Surrogate-model predictions

Formula, Method, Remark, Result
R-3m KYS2(0001) on P-3m1 BaMg2Sb2(0001), surrogate r2SCAN+rVV10, -, work of separation per unit area 0.24 J/m²
tetragonal RbAlF₄(100) on top of orthorhombic AlGaN₂(110) [wurtzite (10-10)], surrogate r2SCAN+rVV10, -, work of separation per unit area 1.2 J/m²
hexagonal PdTe(0001) on top of rhombohedral Bi₃Se₄(0001), surrogate r2SCAN+rVV10, -, work of separation per unit area 0.75 J/m²
CuPd(110)/TiSi(210), surrogate r2SCAN+rVV10, "this method has passed no lab check, and failed one on pairs that react", interface separation energy 3.69 J/m²
cubic LaRh₂(100) on top of orthorhombic MoO₃(100), surrogate r2SCAN+rVV10, this method failed a lab check: work of separation, work of separation per unit area 3.13 J/m²
α-Tl(101̄1) on top of tetragonal Sn(100), surrogate r2SCAN+rVV10, -, work of separation per unit area 0.88 J/m²
tetragonal CrO₂(100) on top of TaN(112̄0) (P6̄2m), surrogate r2SCAN+rVV10, -, work of separation per unit area 2.33 J/m²
hexagonal CdSe(112̄0) on top of rhombohedral RbTbSe₂(0001), surrogate r2SCAN+rVV10, -, work of separation per unit area 0.24 J/m²
rhombohedral NiS(112̄0) on top of rhombohedral ZnTiO₃(101̄4), surrogate r2SCAN+rVV10, this method failed a lab check: work of separation, work of separation per unit area 0.59 J/m²
hexagonal WN(101̄2) on top of monoclinic Sr₂Ru₃O₁₀(101̄), surrogate r2SCAN+rVV10, -, work of separation per unit area 4.78 J/m²
full-Heusler Co₂MnSn(111) on top of cubic PbS(111), surrogate r2SCAN+rVV10, this method failed a lab check: work of separation, work of separation per unit area 1.92 J/m²
cubic NbO(100) on top of hexagonal VB₂(101̄2), surrogate r2SCAN+rVV10, -, work of separation per unit area 5.29 J/m²